According to ML-r²SCAN, InZr3F15 (R-3c, No. 167) (evaluated at temperature T = 300 K) has a median free path of the heat carriers of 9.1 nm.
According to ML-r²SCAN, Sm2OS2 (P2_1/c, No. 14) (evaluated at temperature T = 300 K) has a median free path of the heat carriers of 45 nm.
According to ML-r2SCAN+rVV10, BSeF (P3m1, No. 156) (evaluated at temperature T = 300 K) has a median free path of the heat carriers of 70 nm.
At the ML-r²SCAN level, NaLiCO3 (Aea2) (at 300 K) shows a median free path of the heat carriers of 5.7 nm.
At the ML-r²SCAN level, SrThMgP2O10 (Pmmm, No. 47) (evaluated at temperature T = 300 K) shows a median free path of the heat carriers of 10.2 nm.
According to ML-r²SCAN, YCdAsO (R-3m, No. 166) (evaluated at temperature T = 300 K) has a median free path of the heat carriers of 26.7 nm.
According to ML-r²SCAN, CoSbF5 (P2_1/c, No. 14) (evaluated at temperature T = 300 K) has a median free path of the heat carriers of 6.2 nm.
At the ML-r²SCAN level, CaPd(NO3)2 (R-3, No. 148) (evaluated at temperature T = 300 K) shows a median free path of the heat carriers of 14.3 nm.